Formula  Symmetry  Theory  Debye temperature of the mean phonon frequency [K]
orthorhombic Na$_3$Sr$_2$Sc$_2$Te$_8$Au$_3$  Pnma, no. 62  ML-r2SCAN+rVV10  202
ErPd3O2(NO3)2Cl  P63/m  ML-r2SCAN meta-GGA  843
triclinic CaCoP$_2$O$_7$  P$\bar{1}$, no. 2  ML-r2SCAN+U  929
hexagonal CaMo$_3$Te$_3$  P6$_3$/m, no. 176  ML-r2SCAN+rVV10  296
MoSeO  P-62c  ML-r2SCAN+rVV10  577
SrCo(SO4)2  P212121  ML-r2SCAN+U  924
hexagonal Mn$_3$Co$_2$Ge$_3$  P6$_3$/mcm, no. 193  ML-r2SCAN meta-GGA  346
cubic Rb$_2$NaGdCl$_6$  Fm$\bar{3}$m, no. 225  ML-r2SCAN+rVV10  231
monoclinic Bi$_4$Mn$_6$O$_{19}$  C2/m, no. 12  ML-r2SCAN meta-GGA  698
rhombohedral MgCl$_2$  R$\bar{3}$m, no. 166  ML-r2SCAN+U+rVV10  394
triclinic Ba$_2$O$_3$Te  P1, no. 1  ML-r2SCAN+rVV10  419
rhombohedral CaBi$_2$GaS$_6$  R3, no. 146  ML-r2SCAN+U  319